Output of a DFT surrogate (not first-principles results).

According to ML-r²SCAN+rVV10, F-43m BeSe(100) on Pm-3m BaSnO3(100) (remark: this method failed a lab check) has a work of separation of 1.93 J/m². At the ML-r²SCAN+rVV10 level, an orthorhombic CaTiO₃(100)/TiO₂(110) [P4₂/mnm] junction (remark: this method failed a lab check) shows a work of separation of 1.21 J/m². At the ML-r²SCAN+rVV10 level, Fm-3m NiSi2(110) on P-1 In4Sn3O12(001), fit 2 (remark: this method failed a lab check) shows a work of separation of 1.73 J/m². At the ML-r²SCAN+rVV10 level, I4/mmm WSi2(001) on Fm-3m ZrO2(111) (remark: this method failed a lab check) shows a work of separation of 1.58 J/m². At the ML-r²SCAN+rVV10 level, a tetragonal FeNi(001)/orthorhombic Sr₂SnS₄(100) junction, lattice match 2 (remark: this method failed a lab check) shows a work of separation of 1.83 J/m². According to ML-r²SCAN+rVV10, a cubic Cs₂PbCl₆(111)/tetragonal AgInS₂(101) junction (remark: this method failed a lab check) has a work of separation of 0.45 J/m². According to ML-r²SCAN+rVV10, an orthorhombic Nb₃B₄(101)/SiC(110) [F4̄3m] junction (remark: this method failed a lab check) has a work of separation of 3.79 J/m². According to ML-r²SCAN+rVV10, a cubic SiC₂N₄(100)/monoclinic TaON(100) junction, lattice match 2 (remark: this method failed a lab check) has a work of separation of 1.60 J/m². At the ML-r²SCAN+rVV10 level, a cubic Y₃Al₅O₁₂(110)/cubic BaSe(110) junction (remark: this method failed a lab check) shows a work of separation of 1.31 J/m². At the ML-r²SCAN+rVV10 level, a tetragonal AgAlSe₂(101)/cubic GaAs(110) junction (remark: this method failed a lab check) shows a work of separation of 0.61 J/m². At the ML-r²SCAN+rVV10 level, Pm-3m TmTl(110) on R-3 ZnGeO3(0001) (remark: this method failed a lab check) shows a work of separation of 2.30 J/m². According to ML-r²SCAN+rVV10, a tetragonal PrSF(001)/rhombohedral Bi(011̄2) junction (remark: this method failed a lab check) has a work of separation of 0.42 J/m². According to ML-r²SCAN+rVV10, a bcc Li(100)/fcc Au(100) junction, lattice match 3 (remark: this method failed a lab check) has a work of separation of 2.70 J/m². At the ML-r²SCAN+rVV10 level, a hexagonal CaIn₂P₂(0001)/zircon-type YVO₄(100) junction (remark: this method failed a lab check) shows a work of separation of 0.92 J/m². At the ML-r²SCAN+rVV10 level, a fcc Pt(110)/cubic CaF₂(110) junction (remark: this method failed a lab check) shows a work of separation of 0.85 J/m². According to ML-r²SCAN+rVV10, a cubic Si(110)/tetragonal FePt(001) junction (remark: this method failed a lab check) has a work of separation of 4.06 J/m². According to ML-r²SCAN+rVV10, a η′-Cu₆Sn₅(100)/tetragonal CuAl₂(211) junction, lattice match 4 (remark: this method failed a lab check) has a work of separation of 2.12 J/m². At the ML-r²SCAN+rVV10 level, a monoclinic BiVO₄(010)/cubic TiCoSb(110) junction (remark: this method failed a lab check) shows a work of separation of 1.80 J/m². According to ML-r²SCAN+rVV10, P21/m Ir4Si5(001) on Pm-3m NbRh3(100) (remark: this method failed a lab check) has a work of separation of 4.79 J/m². According to ML-r²SCAN+rVV10, a cubic InP(111)A/CaFe2O4-type SrY₂O₄(001) junction (remark: this method failed a lab check) has a work of separation of 0.98 J/m². At the ML-r²SCAN+rVV10 level, a cubic BaO(100)/tetragonal Pr₂O₂Te(101) junction (remark: this method failed a lab check) shows a work of separation of 1.06 J/m². According to ML-r²SCAN+rVV10, Fd-3m Ge(111) on P21/c As2Se3(010) (remark: this method failed a lab check) has a work of separation of 0.82 J/m². According to ML-r²SCAN+rVV10, a hexagonal AlN(112̄0)/hexagonal SrTa₄O₁₁(112̄0) junction (remark: this method failed a lab check) has a work of separation of 1.91 J/m². According to ML-r²SCAN+rVV10, a L12 NbIr₃(111)/rhombohedral MgAl₂Se₄(0001) junction (remark: this method failed a lab check) has a work of separation of 0.80 J/m². According to ML-r²SCAN+rVV10, a tetragonal Bi₂OS₂(001)/cubic PtSn₂(111) junction (remark: this method failed a lab check) has a work of separation of 0.54 J/m². At the ML-r²SCAN+rVV10 level, an orthorhombic Ag₂SO₄(001)/orthorhombic PbCl₂(001) junction (remark: this method failed a lab check) shows a work of separation of 0.58 J/m². According to ML-r²SCAN+rVV10, a cubic CdSe(110)/α-CdP₂(100) junction (remark: this method failed a lab check) has a work of separation of 0.57 J/m². According to ML-r²SCAN+rVV10, a perovskite KMgH₃(110)/hexagonal MnTe(0001) junction (remark: this method failed a lab check) has a work of separation of 0.82 J/m². At the ML-r²SCAN+rVV10 level, F-43m ZnTe(110) on Fm-3m BaS(100) (remark: this method failed a lab check) shows a work of separation of 0.33 J/m². According to ML-r²SCAN+rVV10, an orthorhombic Co₂Si(001)/1T-PtTe₂(0001) junction (remark: this method failed a lab check) has a work of separation of 1.59 J/m². At the ML-r²SCAN+rVV10 level, R32 Ni3S2(10-11) on Pm-3m SrZrO3(110) (remark: this method failed a lab check) shows a work of separation of 1.02 J/m². At the ML-r²SCAN+rVV10 level, a fcc Cu(100)/grossite CaAl₄O₇(100) junction (remark: this method failed a lab check) shows a work of separation of 0.71 J/m².